Estimated by a model fitted to DFT

The nearest-neighbour pair of the N_i defect and interstitial Cu in baddeleyite-type HfO2 was studied in ML-predicted HSE06, where its binding energy for Cu_i(+1) + N_i(+1) → Cu_i–N_i(+2) equals 0.48 eV.